{"compound": "C18H13Cl2BrO3", "space_group": "P-1", "method": "ML-r2SCAN+rVV10 shifted to the HSE06 gap", "energy at which direct absorption first reaches 1 per micrometre [eV]": 3.8}
{"compound": "Bi2GaS", "space_group": "R-3m", "method": "ML-r2SCAN+rVV10", "resistivity–mean free path product along the best axis [×10⁻¹⁶ Ω m²]": 12}
{"compound": "AuLa2Zn3", "space_group": "Pmm2", "method": "ML-r²SCAN", "elastic stiffness constant C12 [GPa]": 50}
{"compound": "Ba2K3Li3MgO6", "space_group": "C2/m", "method": "ML-r²SCAN", "estimated smallest same-k valence-to-conduction gap with SOC [eV]": 3.5}
{"compound": "AuCa2Sn2", "space_group": "P4/mbm", "method": "ML-r²SCAN", "absorptive part of the interband relative permittivity at 0.75 eV": 18}
{"compound": "Cl2O2Sr", "space_group": "C2/m", "method": "ML-HSE06", "estimated minimum direct band gap [eV]": 4.9}
{"compound": "AgBi2F12", "space_group": "P-1", "method": "ML-r2SCAN+rVV10 shifted to the HSE06 gap", "α_direct at λ = 589 nm [per μm]": 0}
{"compound": "Ba2Ge3Si", "space_group": "Pmm2", "method": "ML-r²SCAN", "resistivity–mean free path product along the best axis [×10⁻¹⁶ Ω m²]": 15}
{"compound": "CuH4K2O4", "space_group": "Pna21", "method": "ML-r²SCAN", "DOS effective mass m_d* of the conduction band [m₀]": 14}
{"compound": "Hf2K2MgS6", "space_group": "C2/m", "method": "ML-r2SCAN + SOC", "r2SCAN-calculated gap including spin-orbit effects [eV]": 2.2}
{"compound": "Si5Ga5Bi", "space_group": "P-6m2", "method": "ML-r²SCAN", "resistivity–mean free path product (ρλ) [×10⁻¹⁶ Ω m²]": 34}
{"compound": "ScAlN2 (010) [wurtzite (10-10)]/ZnAl2O4 (110) heterointerface", "method": "ML-r2SCAN+rVV10 with HSE06 band edges", "ΔE_c (ScAlN2 relative to ZnAl2O4) [eV]": 0.1}
{"compound": "Zn2Sn2SbP3", "space_group": "C2", "system": "interstitial C", "method": "ML-r2SCAN+rVV10, against HSE06's band edges", "deepest defect level measured from the nearest band edge [eV]": 0.37}
{"compound": "Ag3AuTa2", "space_group": "P4/mmm", "method": "ML-r²SCAN", "elastic stiffness constant C12 [GPa]": 95}
{"compound": "MgO8Ti4", "space_group": "C2/m", "method": "ML-r2SCAN+U", "elastic stiffness constant C11 [GPa]": 264}
{"compound": "Na2Ni3O8", "space_group": "R-3m", "method": "ML-r2SCAN+U", "energetic preference for ferromagnetism over the lowest-lying alternative ordering [meV per magnetic atom]": -1}
{"compound": "GeO3Sr2", "space_group": "P1", "method": "ML-r2SCAN+U and HSE06", "infrared intensity sum [km/mol]": 3462}
{"compound": "AgScTe4Zn2", "space_group": "P2/m", "method": "ML-r2SCAN+rVV10", "estimated band-gap deformation potential dE_g/d ln V [eV]": 2.1}
{"compound": "Ni6SnGe2Pb", "space_group": "P-62m", "method": "ML-r²SCAN", "bare intraband plasma frequency ħω_p [eV]": 3.9}
{"compound": "Ca4Ga3In", "space_group": "R-3m", "method": "ML-r²SCAN", "Poisson ratio (ν)": 0.24}
{"compound": "ZnInAsS", "space_group": "R3m", "system": "S on As's site, in the growth that favours it most", "method": "ML-r2SCAN+rVV10 with HSE06 band edges", "remark": "further charges may be stable", "formation energy at the VBM for charge state +1 [eV]": -0.4}
{"compound": "SnCO4", "space_group": "P213", "method": "ML-r²SCAN", "energy separation between the two highest valence bands [eV]": 0.00}
{"compound": "O6SiY2Zn", "space_group": "P42/mmc", "method": "ML-r2SCAN+U shifted to the HSE06 gap", "birefringence Δn at 589 nm": 0.021}
{"compound": "RbV(AsO4)2", "space_group": "C2/m", "method": "ML-r2SCAN+U", "vibrational Helmholtz free energy at 200 K [meV atom⁻¹]": 59}